| Crystal | Symmetry | System | Functional | Remark | Result |
|---|---|---|---|---|---|
| Ga₄Ru₃O₁₂ | P2₁/c | - | ML-r2SCAN | - | bulk modulus K 214 GPa |
| AgOHfN | C2/c | - | ML-r2SCAN | - | me* 0.74 mₑ |
| Ga₀.₈₁₂₅Al₀.₁₈₇₅N/Al₀.₇₅In₀.₂₅N heterojunction, (0001) orientation, at the in-plane lattice constant of CdO | - | - | ML-HSE06 + SOC | this method failed a lab check | electron barrier from Al₀.₁₈₇₅Ga₀.₈₁₂₅N into In₀.₂₅Al₀.₇₅N 0.17 eV |
| trigonal MgBr₂ (0001)/InSe (0001) (P6̄m2) heterointerface | - | - | ML-r2SCAN+rVV10 with HSE06 band edges | - | hole barrier from MgBr₂ into InSe -2.31 eV |
| YCu₅ contact on Si (001) | - | - | ML-r2SCAN | - | specific interface energy γi 0.36 J m-2 |
| amorphous Ti58C42 at 2.500 g/cm³ | - | - | ML-r2SCAN+rVV10 | a learned potential made the glass | formation energy per atom -0.38 eV per atom |
| Na₂HgAsSe₄ | C2/m | - | ML-r2SCAN+rVV10 | - | me* 0.65 mₑ |
| Pt2Si3 | P63/mmc | neutral Si vacancy, Si-rich | ML-r2SCAN | - | E_form 0.65 eV |
| largely disordered RuY electrode on HfO₂, interfacial oxygen 4.5 nm⁻² | - | - | ML-r2SCAN | a learned potential made the glass; this method failed a lab check | effective gate work function φm,eff 3.50 eV |
| ZnGa5SiBAs8 | P-42m | - | ML-r2SCAN | - | enthalpy of formation -0.29 eV per atom |
| TiSn2O4 | P42/mbc | Cs on O's site | ML-r2SCAN with HSE06 band edges | further charges may be stable | (0/-1) charge transition level above the VBM 1.25 eV |
| AlRhSn₂ | P3̄m1 | - | ML-r2SCAN | - | bulk modulus K 97 GPa |
| Hf (101̄0)/monolayer α-In₂Se₃ (octahedral In down) junction | - | - | ML-r2SCAN+rVV10 | - | unrelaxed work of adhesion 6.14 J m-2 |
| Be in Pt at 550 K | - | - | ML-r2SCAN | - | ΔG_seg (bulk → GB) -0.40 eV |
| TiCr₂GaC₂(101̄3) surface | P6₃/mmc | - | ML-r2SCAN | - | surface energy per unit area 2.05 J m-2 |
| LiLuTi₂O₆ | R3 | - | ML-r2SCAN | - | bulk modulus K 149 GPa |
| amorphous TeO₂-Al₂O₃ (molar ratio 80.2:19.8) | - | - | ML-r2SCAN+rVV10 | a learned potential made the glass | Young modulus 54 GPa |
| Cu4PdMgSn2S8 | C2 | at 300 K | ML-r2SCAN | - | κ_lat without phonon-isotope scattering 4.5 W/(m K) |
| Fe₂AlSb₃O₁₂ | Cmmm | - | ML-r2SCAN+U | without LO-TO splitting | highest phonon wavenumber at q = 0 (without LO–TO splitting) 813 cm-1 |
| P21/m Nb2Se3(10-1) on I4/mmm Ba2ZrO4(001) | - | - | ML-r2SCAN+rVV10 with HSE06 band edges | this method failed a lab check | Schottky barrier height for electrons 3.41 eV |
| LaScO₃/BiY₀.₅Al₀.₅O₃ heterojunction, (001) orientation, at the in-plane lattice constant of PrScO₃ | - | - | an ML model of a dielectric-dependent hybrid + SOC | this method failed a lab check | electron barrier from LaScO₃ into BiAl₀.₅Y₀.₅O₃ -2.10 eV |
| PdSeS bilayer | - | - | ML-r2SCAN+rVV10 | this method failed a lab check | ideal work of separation 0.413 J m-2 |
| AuAl₂ (111)/monolayer WSe₂ junction | - | - | ML-r2SCAN+rVV10 | - | unrelaxed work of adhesion 0.49 J m-2 |
| CaAl(BO3)F2 | P-62c | F vacancy | ML-DD-RSH-CAM | further charges may be stable | (0/-1) charge transition level above the VBM 8.36 eV |
| Cu₃VS₄ | P4̄3m | N replacing S (N_S) | ML-HSE06 | further charges may be stable | (0/-1) charge transition level above the VBM 0.60 eV |
| La₃Sc₂Cu₁₀Sn₅Sb₅ | P4/nmm | - | ML-r2SCAN | - | plasma energy ħω_p 3.17 eV |
| Tl₃RuCl₇(101̄) surface | Cm | - | ML-r2SCAN+rVV10 | - | E_vac − E_VBM 6.03 eV |
| amorphous Si26As8Sb5Te40S21 | - | - | ML-r2SCAN+D3 | a learned potential made the glass | estimated electronic band gap ignoring tail states 1.56 eV |
| amorphous Co₆₃Ga₂₂B₁₅ | - | - | ML-r2SCAN | a learned potential made the glass | mass density 8.29 g cm⁻³ |
| LiNbWO₆ | R3 | - | ML-r2SCAN | - | ε(0) 35.9 |
| Pd₃PtB₂ | Pm | - | ML-r2SCAN | - | plasma energy ħω_p 5.12 eV |
| KCuCdS2 | P2/c | - | ML-r2SCAN+rVV10 | without LO-TO splitting | highest phonon wavenumber at q = 0 (without LO–TO splitting) 376 cm-1 |